Surrogate-model predictions

| compound | case | functional | activation energy for migration [eV] |
|---|---|---|---|
| InP | Pt interstitial [+2], zinc-blende | ML-estimated r2SCAN | 1.05 |